ordered Mg₀.₂Zn₀.₈Se [P3m1]
functional: ML-r2SCAN meta-GGA
hole mass: 1.10 m_e

Na₁₀O₃Br₄ [I4/mmm]
functional: ML-r2SCAN meta-GGA
hole mass: 8.1 m_e